Predictions of a model fitted to DFT for possibly hypothetical materials (not simulated directly).

1. ThAu4Ga4 [P42/nmc, No. 137]: ML-DFT (r2SCAN) predicted band-gap energy 0.00 eV